Machine-learning estimates, not calculations

P63/mmc La(0001) on P-3m1 Co2AlSi2(01-11) was studied in ML-r²SCAN+rVV10, where its W_sep equals 2.7 J m⁻².
P4/mmm Ba2Nb5O9(001) on P6/mmm YbSi2(11-20) was studied in ML-r²SCAN+rVV10, where its W_sep equals 1.4 J m⁻².
Within ML-r²SCAN+rVV10, cubic K2Pt (110) with a trigonal BaSb2O6 (10-11) overlayer is found to have a W_sep of 0.8 J m⁻².
orthorhombic YCuS2 (100) with a monoclinic HfTe3 (001) overlayer was studied in ML-r²SCAN+rVV10 (remark: this method failed a lab check: work of separation), where its W_sep equals 0.3 J m⁻².
Pnnm NiSb2(010) on I-42m Cu2ZnGeS4(001) was studied in ML-r²SCAN+rVV10 (remark: this method failed a lab check: work of separation), where its W_sep equals 0.6 J m⁻².
Within ML-r²SCAN+rVV10, cubic HfRu (100) with a rhombohedral Bi (01-15) overlayer is found to have a W_sep of 2.6 J m⁻².
cubic ZrB12 (111) with a cubic ScB12 (111) overlayer was studied in ML-r²SCAN+rVV10, where its W_sep equals 6.4 J m⁻².
Within ML-r²SCAN+rVV10, hexagonal Zn (0001) with a trigonal Ti6O (0001) overlayer is found to have a W_sep of 3.1 J m⁻².